Surrogate-model predictions

h-BN, Se–Zr defect pair (Se_{N}–Zr_{B}); estimated hybrid DFT (HSE06); binding energy (positive if they attract) (between neutral defects) 2.93 eV